Approximate values from a learned model (not calculations)

Na3BS3 in Pnma, native sulfur interstitial, in the growth that favours it most
functional: ML-r²SCAN with HSE06 band edges
remark: further charges may be stable
formation energy for E_F in the middle of the band gap: 0.72 eV